However they are worded, all statements below give machine-learned estimates of the named method's results, not calculations or measurements. Some random noise has been added.

The table lists the surrogate r2SCAN+rVV10 relaxed interfacial work of separation for Pt(001) in contact with Si3N4(0001) (β-silicon nitride structure) across an interface containing a sheet density of 8.0e14 H atoms per cm² (remark: this method failed its lab check) as 1.5 J/m2.
Surrogate r2SCAN+rVV10 | CuAl2-type Ta2Si(112) covered first with an amount of Ti equivalent to 0.81 ML and then with Ba(110) (remark: this method has passed no lab check, and failed one on pairs that react) | work of adhesion (energy per area to part the interface into relaxed surfaces, leaving the impurity where the energy is lower) | 1.5 J/m2
As for the C-on-Si substitution with Sb at a site normally held by O as its nearest neighbour in HfSiO4 (I41/amd), the neutral-pair binding energy with surrogate HSE06 comes out at 2.5 eV.
Using surrogate r2SCAN, we find that the segregation energy per atom (most stable interface position minus a position inside the semiconductor) for an interstitial N atom at the Na/Si(001) interface (remark: an idealized interface) is about -1.58 eV.
Applied to Sn substituting for Ge paired with substitutional Ta on the Ge site at nearest-neighbour distance in germanium, surrogate HSE06 gives the pair binding energy (neutral charge states, negative if unbound) as 0.51 eV.
Note that the surrogate r2SCAN energy of segregation (dopant at the optimal interface site minus dopant in the semiconductor) for interstitial Ni at the junction of ScGe and Si(001) (remark: an idealized interface) is -1.07 eV.
For a system consisting of Fe(110) on O-ended delafossite-type PdCoO2(0001) with 10.2 atoms/nm² of H between them (remark: not checked against measurements), the surrogate r2SCAN work of separation (relaxed separated slabs minus the joined interface, per unit area, with the impurity on its preferred side) is 2.41 J/m2.
Based on surrogate r2SCAN, the segregation energy (dopant energy at the best interface site minus that inside the semiconductor) for ScPt3 on Si(001) with substitutional Mg at the interface (remark: an idealized interface) is estimated at -2.75 eV.
With exchange and correlation described by surrogate HSE06, the capture energy (drop in energy on adding one neutral interstitial to the neutral cluster) for one Ni atom in an interstitial position trapped by the vacancy-dopant cluster Se3V in silicon is 1.70 eV.
Surrogate HSE06 pair binding energy (neutral charge states, negative if unbound) for the Ni-on-Te substitution in the first coordination shell of the Mo monovacancy in monolayer MoTe2: about 2.75 eV.
For a system consisting of the vacancy-dopant cluster S3V in Si (Fd-3m) with interstitial Ti attached (remark: all defects neutral), the surrogate HSE06 stepwise interstitial binding energy is 1.58 eV.
Estimated segregation energy (final minus initial energy as the dopant leaves the semiconductor interior for the best interface site) for interstitial B at the interface of PdGe on Si(001) (remark: an idealized interface) (surrogate r2SCAN): -2.93 eV.
